| formula | symmetry | case | method | electron effective mass [m0] |
|---|---|---|---|---|
| Cd₂HgSbI₃ | Pmm2 | carriers: both | ML-HSE06 with spin-orbit coupling where it matters | 0.175 |
| MnTl₂Sb₂O₅ | Cmce | - | ML-r2SCAN | 0.59 |
| Co₂Nb₃Ca₄Ge₂O₁₈ | C2 | - | ML-r²SCAN+U | 7.0 |
| YSiBrF4 | P21/m | - | ML-r2SCAN | 1.64 |
| MgHgSrO₂Cl₂ | Pnma | - | ML-r2SCAN | 0.54 |
| ordered Tl₂Te₀.₅Se₀.₅ | P4/mmm | - | ML-r²SCAN+rVV10 | 0.210 |
| Ta₃Mg₃SiSO₁₃ | P2₁/c | - | ML-r2SCAN | 5.2 |
| Pb₃MgCa₂O₉ | Pmn2₁ | - | ML-r2SCAN | 0.31 |
| Au3Cr2VO6 | C2/m | - | ML-r²SCAN+U | 2.09 |
| Os₆H₁₀ICl | P4₁ | - | ML-r²SCAN+rVV10 | 2.18 |
| BaAl2SiO6 | P1 | - | ML-r2SCAN | 0.46 |
| NbCa₂Li₃N₄ | C2/c | - | ML-r2SCAN | 1.16 |